Estimated by a model fitted to DFT

Q: What does ML-predicted HSE06 give for one La atom in place of a host Hf atom directly beside an interstitial Na atom in ferroelectric orthorhombic HfO2?
A: The energy released by the reaction La_Hf(-1) + Na_i(-1) → La_Hf–Na_i(-2) is 0.34 eV.

Task: estimate the ML-HSE06 result for Hf on Ga's site next to interstitial Li in β-Ga2O3.
Answer: binding energy (positive if they attract) (between neutral defects) -0.39 eV

Q: What does estimated HSE06 give for the Zn_Ga-F_i complex in zinc-blende GaAs (F-43m)?
A: The binding energy when E_F lies at the valence band's top is 0.43 eV.

Q: What does ML-predicted r2SCAN give for interstitial Au atoms carrying total charge +3 in Al2O3 (corundum)?
A: The kinetic barrier to long-range diffusion is 2.69 eV.

Q: What does ML-r2SCAN give for As migration by the vacancy mechanism in Si (Fd-3m) (diamond-cubic, on Si's site, paired with a vacancy of Si, charge -2)?
A: The long-range migration barrier is 1.16 eV.

Task: estimate the ML-predicted HSE06 result for O on N's site next to Sc on B's site in bulk hexagonal BN.
Answer: complex binding energy, O_N(0) + Sc_B(0) → O_N–Sc_B(0) 2.94 eV

Task: estimate the surrogate HSE06 result for Al migration by the vacancy mechanism in InP (F-43m) (zinc-blende, on In's site, paired with a vacancy of In, charge -3).
Answer: migration enthalpy 2.32 eV

Q: What does ML-r2SCAN give for migration of interstitial iodine in HfZrO4 (Pc) (ordered ferroelectric, charge +3)?
A: The migration enthalpy is 1.64 eV.